Predictions of a model fitted to DFT for known or invented materials (not simulated directly)

Li₂SnGeSe₄ in Cm, no. 8, at 300 K by ML-r2SCAN+rVV10 => κL (isotopically pure) 1.1 W m-1 K-1
Sr₃Co(CP)₃ in P6₃/m, no. 176 by ML-r²SCAN => directionally averaged lattice thermal conductivity κl at 300 K for a monoisotopic composition (Peierls–Boltzmann equation, r2SCAN) 2.5 W m-1 K-1
SrBaTi₂O₆ in Pmc2₁, no. 26, at 300 K by ML-r²SCAN => κL (isotopically pure) 4 W m-1 K-1
Rb₃Nb₂Br₉ in P6₃/mmc, no. 194, at 300 K by ML-r2SCAN+rVV10 => κL (isotopically pure) 0.4 W m-1 K-1